# Neural-network predictions for known or invented materials

ML-r2SCAN run on film of Tl3Ta on amorphous HfO2 (remark: a learned potential made the glass; this method failed a lab check) finished: effective work function = 3.87 eV
ML-r2SCAN run on Sr3Mn on amorphous Al2O3 (remark: a learned potential made the glass; this method failed a lab check) finished: effective work function = 3.29 eV
ML-r2SCAN run on film of Pt3Y on amorphous SiO2 (remark: a learned potential made the glass; this method failed a lab check) finished: effective work function = 4.22 eV
ML-r2SCAN run on film of W on amorphous ZrO2, with 7 interfacial O atoms per nm² (remark: a learned potential made the glass; this method failed a lab check) finished: effective work function = 4.23 eV
ML-r2SCAN run on film of PtFe on amorphous HfO2 (remark: a learned potential made the glass; this method failed a lab check) finished: effective work function = 4.73 eV
ML-r2SCAN run on crystalline Lu on amorphous HfSiO4 with 7 O/nm² between them (remark: a learned potential made the glass; this method failed a lab check) finished: effective work function = 3.60 eV
ML-r2SCAN run on film of Os3Be on amorphous ZrO2 (remark: a learned potential made the glass; this method failed a lab check) finished: effective work function = 4.33 eV
ML-r2SCAN run on Zr3Nb on amorphous HfSiO4 (remark: a learned potential made the glass; this method failed a lab check) finished: effective work function = 3.95 eV
ML-r2SCAN run on film of crystalline Hf3VC4 on amorphous ZrO2 (remark: a learned potential made the glass; this method failed a lab check) finished: effective work function = 4.17 eV
ML-r2SCAN run on film of FeSb on amorphous ZrO2 (remark: a learned potential made the glass; this method failed a lab check) finished: effective work function = 4.62 eV
ML-r2SCAN run on film of MgRu on amorphous Al2O3, with 4.5 interfacial O atoms per nm² (remark: a learned potential made the glass; this method failed a lab check) finished: effective work function = 3.67 eV
ML-r2SCAN run on AgRh on amorphous ZrO2 (remark: a learned potential made the glass; this method failed a lab check) finished: effective work function = 4.20 eV
ML-r2SCAN run on film of NbSi on amorphous HfO2 (remark: a learned potential made the glass; this method failed a lab check) finished: effective work function = 3.94 eV
ML-r2SCAN run on film of crystalline Ta3V on amorphous Al2O3, with 2 interfacial O atoms per nm² (remark: a learned potential made the glass; this method failed a lab check) finished: effective work function = 3.99 eV
ML-r2SCAN run on film of Zr on amorphous ZrO2, with 4.5 interfacial O atoms per nm² (remark: a learned potential made the glass; this method failed a lab check) finished: effective work function = 3.54 eV
ML-r2SCAN run on film of crystalline TaTiN2 on amorphous HfO2, with 7 interfacial O atoms per nm² (remark: a learned potential made the glass; this method failed a lab check) finished: effective work function = 5.18 eV
ML-r2SCAN run on film of crystalline TaBi on amorphous HfO2 (remark: a learned potential made the glass; this method failed a lab check) finished: effective work function = 4.01 eV
ML-r2SCAN run on HfTl on amorphous HfO2 (remark: a learned potential made the glass; this method failed a lab check) finished: effective work function = 3.60 eV
ML-r2SCAN run on crystalline Ag3LaC4 on amorphous ZrO2 (remark: a learned potential made the glass; this method failed a lab check) finished: effective work function = 3.74 eV
ML-r2SCAN run on V3Pd on amorphous SiO2 (remark: a learned potential made the glass; this method failed a lab check) finished: effective work function = 4.17 eV
ML-r2SCAN run on film of crystalline Ru3Ti on amorphous SiO2 (remark: a learned potential made the glass; this method failed a lab check) finished: effective work function = 4.35 eV
ML-r2SCAN run on film of ReSi on amorphous Al2O3, with 7 interfacial O atoms per nm² (remark: a learned potential made the glass; this method failed a lab check) finished: effective work function = 4.72 eV
ML-r2SCAN run on film of AgSn on amorphous ZrO2 (remark: a learned potential made the glass; this method failed a lab check) finished: effective work function = 4.21 eV
ML-r2SCAN run on film of Cu3Ag on amorphous SiO2 (remark: a learned potential made the glass; this method failed a lab check) finished: effective work function = 3.98 eV